monolayer arsenene on Pt(111) | ML-r²SCAN+rVV10 with HSE06 band edges (remark: this method failed a lab check) | electron barrier: 0.91 eV
monolayer α-In2Se3 (octahedral In down) on Sn(100) | ML-r²SCAN+rVV10 with HSE06 band edges (remark: this method failed a lab check) | electron barrier: -0.46 eV
1L-GaTe/purple plague (111) | ML-r²SCAN+rVV10 with HSE06 band edges (remark: this method failed a lab check) | electron barrier: 0.56 eV
1L-BiOCl/tin(100) | ML-r²SCAN+rVV10 with HSE06 band edges (remark: this method failed a lab check) | electron barrier: -0.23 eV
1L-Bi2Te3/gold(111) | ML-r²SCAN+rVV10 with HSE06 band edges (remark: this method failed a lab check) | electron barrier: -0.60 eV
1L-GeS/silver(111) | ML-r²SCAN+rVV10 with HSE06 band edges (remark: this method failed a lab check) | electron barrier: 0.90 eV
1L-WSi2N4/tantalum carbide (100) | ML-r²SCAN+rVV10 with HSE06 band edges (remark: this method failed a lab check) | electron barrier: 0.39 eV
1L-BiOCl/gold(100) | ML-r²SCAN+rVV10 with HSE06 band edges (remark: this method failed a lab check) | electron barrier: 0.00 eV
monolayer SnSe2 on Ag(110) | ML-r²SCAN+rVV10 with HSE06 band edges (remark: this method failed a lab check) | electron barrier: 0.02 eV
1L-ZrNCl/arsenic(0001) | ML-r²SCAN+rVV10 with HSE06 band edges (remark: this method failed a lab check) | electron barrier: 0.25 eV
1L-ZrS3/graphite | ML-r²SCAN+rVV10 with HSE06 band edges (remark: this method failed a lab check) | electron barrier: 0.16 eV
1L-GeSe/gallium(010) | ML-r²SCAN+rVV10 with HSE06 band edges (remark: this method failed a lab check) | electron barrier: 0.94 eV
monolayer ZrNCl on NiTe2 | ML-r²SCAN+rVV10 with HSE06 band edges (remark: this method failed a lab check) | electron barrier: 0.25 eV
monolayer phosphorene on PtTe2 | ML-r²SCAN+rVV10 with HSE06 band edges (remark: this method failed a lab check) | electron barrier: 0.53 eV
1L-MoSSe (S side down)/tantalum nitride (100) | ML-r²SCAN+rVV10 with HSE06 band edges (remark: this method failed a lab check) | electron barrier: 0.42 eV
1L-ZrS3/niobium nitride (100) | ML-r²SCAN+rVV10 with HSE06 band edges (remark: this method failed a lab check) | electron barrier: 0.16 eV